The numbers that follow are not calculations or measurements: all are machine-learned estimates of what the specified method would give. Some random noise has been added.

In this work, the relaxed interfacial work of separation for the Au(111)/TiN(110) (rock salt structure) junction incorporating F at a coverage of 0.80 ML (remark: this method has passed no lab check, and failed one on pairs that react) at the estimated r2SCAN+rVV10 level is 0.4 J/m2.
Turning to N substituting for Si in the first coordination shell of an extra Zn atom between lattice sites in SiGe, ordered as zinc blende (the real alloy is random), the estimated HSE06 neutral-pair binding energy amounts to about 2.38 eV.
The short answer is that the estimated HSE06 neutral-state binding energy for a complex of the Ga_Si substitutional defect and vanadium at an interstitial site at nearest-neighbour separation in SiGe, ordered as zinc blende (the real alloy is random) is about 1.2 eV.
For reference, the estimated r2SCAN interface segregation energy (referenced to the dopant inside the semiconductor, negative if the best interface site attracts it) for an interstitial Ru atom at an interface site in the Ga/Si(110) stack (remark: an idealized interface) is about -1.98 eV.
Evaluating the interstitial binding energy (relative to the existing neutral cluster and a distant neutral interstitial, positive if bound) for the complex formed when interstitial Fe joins a vacancy whose nearest neighbours include one In in Ge with estimated HSE06 gives about 2.4 eV.
